# Output of a DFT surrogate for possibly hypothetical materials (not first-principles results)

[ML-r2SCAN] RbHf2CO7 in P2_1: bulk modulus = 73 GPa
[ML-r2SCAN] HfScN2 in I4_1/amd: bulk modulus = 252 GPa
[ML-r2SCAN] Sc8V3SiO19 in Pmc2_1: bulk modulus = 181 GPa
[ML-r2SCAN+rVV10] Ca2SeS in I-42d: bulk modulus = 38 GPa
[ML-r2SCAN] SmPdAl in Pnma: bulk modulus = 97 GPa
[ML-r2SCAN] In2WO7 in P2_1: bulk modulus = 113 GPa
[ML-r2SCAN] Gd2V2B5C4 in P1: bulk modulus = 184 GPa
[ML-r2SCAN+rVV10] C4H10Cl4O2W in Cc: bulk modulus = 12 GPa